Values estimated by a neural network for materials that may not exist (not simulated directly):

crystal, space group, method, estimated E_gap [eV]
Rb2Hg2CdS4, "Pbcn, orthorhombic", ML-DFT-HSE06, 2.93
Au2P3S, Cc, ML-DFT-HSE06, 0.35